Estimated by a model fitted to DFT

{"formula": "α-alumina", "case": "Ag-N pair (AgAl–NO)", "xc": "estimated DFT-HSE06", "E_bind for Ag_Al[−2] + N_O[−1] -> (Ag_Al-N_O)[−3] (> 0 is attractive) [eV]": -1.1}
{"formula": "m-zirconia", "case": "B-Ti pair (BZr–TiZr)", "xc": "surrogate DFT-HSE06", "E_bind for B_Zr[0] + Ti_Zr[0] -> (B_Zr-Ti_Zr)[0] (> 0 is attractive) [eV]": 0.31}
{"formula": "IGZO", "sg": "P2/m", "case": "Ge-In pair (GeZn–InO), atomically ordered alloy", "xc": "ML-DFT-HSE06", "E_bind for Ge_Zn[+2] + In_O[−1] + e⁻ -> (Ge_Zn-In_O)[0] (> 0 is attractive) [eV]": 1.62}
{"formula": "bixbyite indium oxide", "sg": "Ia-3", "case": "N-Nb pair (NO–NbIn)", "xc": "surrogate DFT-HSE06", "E_bind for neutral pair from neutral constituents (> 0 is attractive) [eV]": 2.02}
{"formula": "zinc-blende SiGe", "sg": "F-43m", "case": "interstitial Cu next to interstitial H, an ordered alloy", "xc": "estimated DFT-HSE06", "E_bind for n-type limit, E_F = E_c (> 0 is attractive) [eV]": 0.72}
{"formula": "HZO", "sg": "Pc", "case": "Ti-W pair (TiHf–WZr), atomically ordered alloy", "xc": "estimated DFT-HSE06", "E_bind for Ti_Hf[−1] + W_Zr[0] -> (Ti_Hf-W_Zr)[−1] (> 0 is attractive) [eV]": 0.1}
{"formula": "MgO", "sg": "Fm-3m", "case": "F on O's site next to Zn on Mg's site", "xc": "surrogate DFT-HSE06", "E_bind for neutral pair from neutral constituents (> 0 is attractive) [eV]": 1.17}
{"formula": "zinc-blende InP", "sg": "F-43m", "case": "interstitial C next to interstitial O", "xc": "ML-estimated DFT-HSE06", "E_bind for C_i[+1] + O_i[0] -> (C_i-O_i)[+1] (> 0 is attractive) [eV]": 0.93}
{"formula": "hexagonal gallium nitride", "case": "Cd-Cl pair (Cd_Ga–Cl_i)", "xc": "ML-predicted DFT-HSE06", "E_bind for Cd_Ga[−1] + Cl_i[0] -> (Cd_Ga-Cl_i)[−1] (> 0 is attractive) [eV]": 0.42}
{"formula": "wurtzite ZnO", "sg": "P63mc", "case": "Ga on Zn's site next to P on Zn's site", "xc": "ML-DFT-HSE06", "E_bind for neutral pair from neutral constituents (> 0 is attractive) [eV]": -0.39}
{"formula": "silicon-I", "case": "Cu-Mn pair (Cu_i–Mn_i)", "xc": "ML-DFT-HSE06", "E_bind for Cu_i[+1] + Mn_i[0] -> (Cu_i-Mn_i)[+1] (> 0 is attractive) [eV]": 0.54}
{"formula": "β-silicon nitride", "sg": "P6_3/m", "case": "Cd-Sr pair (CdSi–SrSi)", "xc": "surrogate DFT-HSE06", "E_bind for Cd_Si[0] + Sr_Si[+1] -> (Cd_Si-Sr_Si)[+1] (> 0 is attractive) [eV]": 1.3}